At the ML-DFT-r2SCAN level, Mg2Pt2Ga (space group P-3m1) shows a bandgap calculated with spin–orbit coupling (SOC) of 0.00 eV.

At the ML-DFT-HSE06 level, ClIn2Te (space group No. 59) shows a bandgap calculated with spin–orbit coupling (SOC) of 0.00 eV.